ML estimates for real and hypothetical materials (not calculations)

When a-Si0.6Mg0.4O1.6 on top of 1L WS2 is calculated with ML-r2SCAN with hybrid band edges (remark: a learned potential made the glass; this method failed a lab check), the band offset CBM(Si0.6Mg0.4O1.6) − CBM(WS2) is 2.5 eV.

We ran ML-r2SCAN on the AlGaSb2 (001)/ScNi2Ga interface and found that its interfacial energy σ is 0.3 J/m2.